Properties predicted by machine learning for known or invented materials (not calculations)

## PdBa3As3 [P2_1/c, No. 14]
ML-r2SCAN+rVV10 results
compression modulus: 45.2 GPa

## BeMg2S3 [Cc, No. 9]
ML-r2SCAN+rVV10, quasi-harmonic to first order results
direction-averaged linear expansion coefficient αL(300 K) computed with the r2SCAN functional: 6.0 ppm/K

## sodium chloride (110)/nickel(001) interface
ML-r2SCAN+rVV10 with HSE06 band edges results
electron injection barrier: 2.27 eV

## Zr3InAs5 [Pmma, No. 51]
ML-r²SCAN results
formation energy from the elements: -0.89 eV/atom

## C5H5Cs [Pnma, No. 62]
ML-HSE results
estimated band gap: 5.05 eV

## Hg2Cd2Te2SeS [I-42d, No. 122], Al_{Se} defect
ML-HSE results
remark: further charges may be stable
acceptor level (0/-1) above Ev: 0.68 eV

## FeB2O4 [P-1, No. 2], (1-10) facet, from the bulk band edges
ML-HSE results
ionization potential: 6.32 eV

## TaZn3La3Ba5O15 [P6_3mc, No. 186]
ML-r²SCAN results
formation energy from the elements: -2.96 eV/atom

## Ga6Cu8Ag16Au3 [C2/m], (113) surface
ML-r²SCAN results
WF: 4.61 eV

## magnesium sulfide–Zn0.5Hg0.5S heterointerface on a (001) In0.3125Ga0.6875As substrate
ML-HSE06 + SOC results
remark: this method failed a lab check
band offset CBM(Hg0.5Zn0.5S) − CBM(MgS): -1.58 eV

## B2 PrHg(110)/cubic strontium oxide (100) contact, fit 2
ML-r2SCAN+rVV10 with HSE06 band edges results
remark: this method failed a lab check; 4f levels left out
electron injection barrier: 0.72 eV

## NbTi7C8 [P-43m, No. 215], (110) facet
ML-r²SCAN results
WF: 3.84 eV

## Pd2GaAlSr2 [P-6m2, No. 187]
ML-r²SCAN results
compression modulus: 53 GPa

## H9C5S2N2 [P-1, No. 2]
ML-r²SCAN results
shear modulus: 5.1 GPa

## Mg2BaAs2 [P-3m1, No. 164], Li_{Mg} defect
ML-r2SCAN+rVV10 with HSE06 band edges results
remark: further charges may be stable
acceptor level (0/-1) above Ev: 0.08 eV

## CuTlPS3 [P2_1/c, No. 14], S_{Cu} defect
ML-r2SCAN+rVV10 with HSE06 band edges results
remark: further charges may be stable
donor level (+1/0) above Ev: 0.77 eV

## C9H9CrNaO7AsS [P-1, No. 2]
ML-r2SCAN+rVV10 results
hole mass: 15.8 mₑ

## PtAs [P6_3/mmc, No. 194], (10-10) facet
ML-r2SCAN+rVV10 results
E_surf: 0.79 J m⁻²

## amorphous Ba0.72Ge0.17Ga0.11O1.225
ML-r²SCAN results
remark: a learned potential made the glass
static k value: 15.4

## cubic carbon(110)/cubic barium stannate (110)
ML-r2SCAN+rVV10 with HSE06 band edges results
band offset VBM(C) − VBM(BaSnO3): 1.51 eV

## BiN9 [R-3, No. 148], (10-17) facet
ML-r2SCAN+rVV10 results
E_surf: 0.23 J m⁻²

## AlHfIr2 [P4/mmm, No. 123]
ML-r²SCAN results
shear modulus: 105 GPa

## Fdd2 Ag2O3(010) on Pm-3m BaSnO3(100), fit 2
ML-r2SCAN+rVV10 results
remark: this method failed a lab check
work of separation W_sep: 1.68 J m⁻²

## Re4Ti14HfO38 [P4_2/mnm, No. 136], V_{O} defect
ML-HSE results
remark: further charges may be stable
donor level (+1/0) above Ev: 1.41 eV

## In3Ac [P4_2/mnm, No. 136], neutral V_{In} defect, indium-rich environment
ML-r²SCAN results
energy of formation: 1.01 eV

## cubic cesium lead chloride (110)/tetragonal CsAuCl3(112)
ML-r2SCAN+rVV10 results
remark: this method failed a lab check
work of separation W_sep: 0.29 J m⁻²

## CdHgCuTe3 [C2/m, No. 12], (11-8) facet
ML-r²SCAN results
WF: 5.21 eV

## bismuth scandate–lanthanum lutetium oxide heterointerface on a (001) LaLuO3 substrate
an ML model of a dielectric-dependent hybrid + SOC results
remark: this method failed a lab check
band offset VBM(BiScO3) − VBM(LaLuO3): 0.37 eV

## InSb [P63mc], Zn on In's site
ML-HSE results
remark: further charges may be stable
acceptor level (0/-1) above Ev: 0.02 eV

## K2Ge3H4As4O12 [R-3m, No. 166]
ML-r2SCAN+U results
hole mass: 5.3 mₑ

## Ti11TaHfN7 [C2/m, No. 12]
ML-r²SCAN results
compression modulus: 207 GPa

## Al0.75Ga0.25Sb/Al0.25Ga0.75N on GaN(0001)
ML-HSE06 + SOC results
remark: this method failed a lab check
band offset CBM(Al0.25Ga0.75N) − CBM(Al0.75Ga0.25Sb): 0.36 eV